# Output of a DFT surrogate for real and hypothetical materials

ML-r²SCAN run on Al2Hf3N in P4132 finished: daylight transmittance of a 10 nm film = 25.4 %
ML-r²SCAN run on ZnMg2Hf in Cmcm finished: lowest bulk plasmon energy = 13.4 eV
ML-LDA run on AlTiSbO6 in P-3m1 finished: Young's modulus (Y) = 321 GPa
ML-r2SCAN+rVV10 run on In2BaSb2 in R-3m finished: ε″ (interband, 3 eV) = 19.3